Rough figures, taken from calculations and perturbed at random.

For a system consisting of the Mg$_{\mathrm{Zn}}$–S$_{\mathrm{O}}$ pair in zinc oxide (ZnO), the approximate r²SCAN lowest energy found at a separation of 4.57 Å relative to the nearest-neighbor pair (charge state 0) is about -0.23 eV.
The table lists the approximate r²SCAN lowest energy found at a separation of 3.23 Å relative to the nearest-neighbor pair (charge state 0) for the B$_{\mathrm{Si}}$–O$_{\mathrm{N}}$ pair in orthorhombic disilicon dinitride oxide (Si$_{2}$N$_{2}$O) (#36) as about 1.12 eV.
System: the P$_{\mathrm{Ge}}$–Sn$_{\mathrm{Ge}}$ pair in germanium (Ge); functional: approximate r²SCAN; lowest energy found at a separation of 4.71 Å relative to the nearest-neighbor pair (charge state +1): 0.07 eV.
Approximate r²SCAN | the Ti$_{\mathrm{Al}}$–Zn$_{\mathrm{Al}}$ pair in aluminum nitride (AlN) | lowest energy found at a separation of 4.37 Å relative to the nearest-neighbor pair (charge state 0) | 0.0 eV
For reference, the approximate r²SCAN lowest energy found at a separation of 4.47 Å relative to the nearest-neighbor pair (charge state -3) for C on O's site next to Ga on Zr's site in monoclinic ZrO2 (P21/c) is about 0.76 eV.
The approximate r²SCAN result for the lowest energy found at a separation of 4.34 Å relative to the nearest-neighbor pair (charge state +3) of Si on Al's site next to a vacancy of O in rhombohedral LaAlO3 (R-3c) is about 0.00 eV.
For the C$_{\mathrm{O}}$–Sc$_{\mathrm{Hf}}$ pair in monoclinic ordered Hf$_{0.5}$Zr$_{0.5}$O$_{2}$ (#7, compositionally ordered alloy), approximate r²SCAN gives the lowest energy found at a separation of 4.24 Å relative to the nearest-neighbor pair (charge state -3) as -0.42 eV.
For C on O's site next to F on O's site in beta-Ga2O3 (C2/m), the approximate r²SCAN lowest energy found at a separation of 4.01 Å relative to the nearest-neighbor pair (charge state -1) is 0.72 eV.
For the lowest energy found at a separation of 5.23 Å relative to the nearest-neighbor pair (charge state +2) for the F$_{\mathrm{O}}$–Ge$_{\mathrm{Y}}$ pair in cubic yttrium oxide, the approximate r²SCAN value is 0.39 eV.
Checked the approximate r²SCAN lowest energy found at a separation of 4.56 Å relative to the nearest-neighbor pair (charge state -2) for the Li$_{\mathrm{Zn}}$–Li$_{\mathrm{Zn}}$ pair in zinc oxide (ZnO) and got -0.1 eV.
System: the F$_{\mathrm{O}}$–La$_{\mathrm{Hf}}$ pair in orthorhombic hafnium oxide (HfO$_{2}$) (#29); functional: approximate r²SCAN; lowest energy found at a separation of 4.8 Å relative to the nearest-neighbor pair (charge state 0): 0.10 eV.
Note that the approximate r²SCAN lowest energy found at a separation of 3.15 Å relative to the nearest-neighbor pair (charge state -1) for the F$_{\mathrm{O}}$–v$_{\mathrm{Be}}$ pair in wurtzite beryllium oxide is about 1.22 eV.
According to approximate r²SCAN, the lowest energy found at a separation of 4.56 Å relative to the nearest-neighbor pair (charge state -1) for the Ga$_{\mathrm{Zr}}$–Ti$_{\mathrm{Zr}}$ pair in m-zirconia equals about 0.14 eV.
Modelling the C$_{\mathrm{O}}$–Ti$_{\mathrm{Zr}}$ pair in baddeleyite (zirconia) with approximate r²SCAN, one finds that the lowest energy found at a separation of 4.27 Å relative to the nearest-neighbor pair (charge state -2) is about 0.62 eV.
Next is the F$_{\mathrm{O}}$–Zr$_{\mathrm{In}}$ pair in cubic indium oxide, where approximate r²SCAN puts the lowest energy found at a separation of 3.83 Å relative to the nearest-neighbor pair (charge state +2) at -0.18 eV.
For the C$_{\mathrm{S}}$–Re$_{\mathrm{Mo}}$ pair in 2H-molybdenum disulfide (#194), the lowest energy found at a separation of 3.98 Å relative to the nearest-neighbor pair (charge state -1) at the approximate r²SCAN level of theory is 0.15 eV.
